# Properties predicted by machine learning for known or invented materials

Ag2SnSeS2 (Cmc21) | ML-r2SCAN | high-frequency dielectric constant ε_∞: 8.5
1L-MoTe2/Ti (11-20) | ML-r2SCAN+rVV10 | rigid work of separation: 2.40 J/m^2
Co5Ga4Ge (P4/mmm) | ML-PBEsol | estimated band gap: 0.00 eV
cubic K2O (111)/HfO2 (010) [Pbca] heterojunction | ML-r2SCAN+rVV10 with HSE06 band edges | valence band offset (K2O relative to HfO2): 4.51 eV